{"formula": "orthorhombic InI (001)/hexagonal Li3P (10-10) stack, coincidence cell 2", "xc": "ML-r2SCAN+rVV10 with HSE06 band edges", "conduction offset (film less substrate) [eV]": 0.00}
{"formula": "F-43m InSb(110) on Fm-3m BaF2(111)", "xc": "ML-r2SCAN+rVV10 with HSE06 band edges", "conduction offset (film less substrate) [eV]": -3.34}
{"formula": "Fm-3m BaO(100) on P42/mnm TiO2(110)", "xc": "ML-r2SCAN+rVV10 with HSE06 band edges", "conduction offset (film less substrate) [eV]": 2.13}
{"formula": "rhombohedral RbNdSe2 (0001)/trigonal SnSe2 (0001) stack", "xc": "ML-r2SCAN+rVV10 with HSE06 band edges", "remark": "4f levels left out", "conduction offset (film less substrate) [eV]": 2.22}
{"formula": "tetragonal Bi2O2Se (112)/rock-salt KI (100) stack", "xc": "ML-r2SCAN+rVV10 with HSE06 band edges", "conduction offset (film less substrate) [eV]": -2.92}
{"formula": "R-3m Sb2Te3(0001) on Pbam Ca2SnO4(101)", "xc": "ML-r2SCAN+rVV10 with HSE06 band edges", "conduction offset (film less substrate) [eV]": -2.28}
{"formula": "cubic ZnSe2 (110)/cubic RuS2 (100) stack, coincidence cell 2", "xc": "ML-r2SCAN+rVV10 with HSE06 band edges", "conduction offset (film less substrate) [eV]": 0.64}
{"formula": "orthorhombic CaZrO3 (010)/cubic SnTe (100) stack", "xc": "ML-r2SCAN+rVV10 with HSE06 band edges", "conduction offset (film less substrate) [eV]": 1.51}
{"formula": "marcasite-type OsSb2 (010)/orthorhombic MoO3 (100) stack", "xc": "ML-r2SCAN+rVV10 with HSE06 band edges", "conduction offset (film less substrate) [eV]": -0.06}
{"formula": "rhombohedral InSe (0001)/cubic SiC2N4 (100) stack, coincidence cell 2", "xc": "ML-r2SCAN+rVV10 with HSE06 band edges", "conduction offset (film less substrate) [eV]": -2.79}
{"formula": "cubic Ca3BiN (110)/orthorhombic ZrGeTe4 (010) stack", "xc": "ML-r2SCAN+rVV10 with HSE06 band edges", "conduction offset (film less substrate) [eV]": 0.71}
{"formula": "hexagonal CdS (10-10)/orthorhombic InSbS3 (001) stack", "xc": "ML-r2SCAN+rVV10 with HSE06 band edges", "conduction offset (film less substrate) [eV]": 0.19}
{"formula": "C2/c Li3TaO4(001) on Pmna PdP2O6(010)", "xc": "ML-r2SCAN+rVV10 with HSE06 band edges", "conduction offset (film less substrate) [eV]": 3.23}
{"formula": "hexagonal InN (10-10)/hexagonal InGaO3 (11-20) stack, coincidence cell 2", "xc": "ML-r2SCAN+rVV10 with HSE06 band edges", "conduction offset (film less substrate) [eV]": -1.11}
{"formula": "monoclinic La2Si2O7 (001)/tetragonal AgIn5Se8 (001) stack", "xc": "ML-r2SCAN+rVV10 with HSE06 band edges", "conduction offset (film less substrate) [eV]": 3.86}
{"formula": "zinc-blende AlSb (110)/SnSe (100) [Pnma] stack", "xc": "ML-r2SCAN+rVV10 with HSE06 band edges", "conduction offset (film less substrate) [eV]": 0.74}
{"formula": "tetragonal Cu2ZnGeS4 (001)/hexagonal MoS2 (0001) stack", "xc": "ML-r2SCAN+rVV10 with HSE06 band edges", "conduction offset (film less substrate) [eV]": 0.72}
{"formula": "cubic CaS (100)/α-SnWO4 (010) stack", "xc": "ML-r2SCAN+rVV10 with HSE06 band edges", "conduction offset (film less substrate) [eV]": 1.54}
{"formula": "P6222 CrSi2(10-10) on P42/nmc HfO2(100), fit 2", "xc": "ML-r2SCAN+rVV10 with HSE06 band edges", "conduction offset (film less substrate) [eV]": -0.87}
{"formula": "rhombohedral LaAlO3 (11-20)/wurtz-stannite Cu2ZnSiS4 (010) stack", "xc": "ML-r2SCAN+rVV10 with HSE06 band edges", "conduction offset (film less substrate) [eV]": 0.25}
{"formula": "cubic GaAs (111)A/cubic Si (111) stack, coincidence cell 3", "xc": "ML-r2SCAN+rVV10 with HSE06 band edges", "conduction offset (film less substrate) [eV]": 0.23}
{"formula": "trigonal MgCl2 (0001)/cubic CaS (100) stack, coincidence cell 2", "xc": "ML-r2SCAN+rVV10 with HSE06 band edges", "conduction offset (film less substrate) [eV]": -0.21}
{"formula": "Pm-3m LaAlO3(110) on Pnma Ca3AsN(100)", "xc": "ML-r2SCAN+rVV10 with HSE06 band edges", "conduction offset (film less substrate) [eV]": -1.13}
{"formula": "trigonal Se (10-10)/tetragonal SnO2 (101) stack, coincidence cell 3", "xc": "ML-r2SCAN+rVV10 with HSE06 band edges", "conduction offset (film less substrate) [eV]": 1.03}
{"formula": "cubic SnTe (111)/monoclinic Bi2Se3O10 (100) stack", "xc": "ML-r2SCAN+rVV10 with HSE06 band edges", "conduction offset (film less substrate) [eV]": -0.18}
{"formula": "Pmc21 ScAlN2(110) [wurtzite (10-10)] on Fm-3m SrSe(100)", "xc": "ML-r2SCAN+rVV10 with HSE06 band edges", "conduction offset (film less substrate) [eV]": 0.93}
{"formula": "tetragonal CuGaTe2 (110)/rhombohedral KTbS2 (10-11) stack", "xc": "ML-r2SCAN+rVV10 with HSE06 band edges", "remark": "4f levels left out", "conduction offset (film less substrate) [eV]": -0.42}
{"formula": "F-43m NbRuSb(110) on Pnnm InS(100)", "xc": "ML-r2SCAN+rVV10 with HSE06 band edges", "conduction offset (film less substrate) [eV]": 0.33}
{"formula": "tetragonal CdZnTe2 (100) [zincblende (110)]/tetragonal AlInAs2 (100) [zincblende (110)] stack", "xc": "ML-r2SCAN+rVV10 with HSE06 band edges", "conduction offset (film less substrate) [eV]": 0.03}
{"formula": "fluorite-type HgF2 (110)/cubic BaSnO3 (110) stack", "xc": "ML-r2SCAN+rVV10 with HSE06 band edges", "conduction offset (film less substrate) [eV]": -1.42}
{"formula": "pyrochlore La2Zr2O7 (110)/cubic PbTiO3 (110) stack", "xc": "ML-r2SCAN+rVV10 with HSE06 band edges", "conduction offset (film less substrate) [eV]": 2.07}
{"formula": "monoclinic LaTaO4 (100)/cubic ZrO2 (110) stack", "xc": "ML-r2SCAN+rVV10 with HSE06 band edges", "conduction offset (film less substrate) [eV]": -0.62}